Output of a DFT surrogate (not simulated directly).

According to ML-r²SCAN+rVV10, CaMoO4 (001) covered by LaZn5 (10-10) (remark: this method failed a lab check) has a work of separation per unit area of 1.2 J/m^2.
According to ML-r²SCAN+rVV10, cubic BN (110) covered by Cu2ZnGeTe4 (001) (remark: this method failed a lab check) has a work of separation per unit area of 0.4 J/m^2.
At the ML-r²SCAN+rVV10 level, P6322 Ni3N(0001) on Cmc21 Si2N2O(110), fit 2 (remark: this method failed a lab check) shows a work of separation per unit area of 2.4 J/m^2.
According to ML-r²SCAN+rVV10, Gd3Ga5O12 (110) covered by Th3N4 (0001) (remark: this method failed a lab check) has a work of separation per unit area of 2.0 J/m^2.